Surrogate-model predictions

With ML-predicted HSE06, we obtain for substitutional niobium on the silicon sublattice next to a Te_Si substitution in 4H-SiC a binding energy (positive if they attract) (Nb_Si(-1) + Te_Si(0) → Nb_Si–Te_Si(-1)) of 0.62 eV.
Calculations on a nearest-neighbor pair of interstitial Mn and substitutional W on the Hf sublattice in polar orthorhombic HfO2 with surrogate HSE06 yield a binding energy associated with W_Hf(+2) + Mn_i(+5) → W_Hf–Mn_i(+7) of -1.33 eV.